# Values estimated by a neural network for known or invented materials

- TeGeSb [P4/nmm]: ML-r2SCAN meta-GGA unscreened Drude plasma frequency ħω_p 6.01 eV
- WRuTe [#216]: ML-r2SCAN meta-GGA intensity of the strongest IR band 1589 km/mol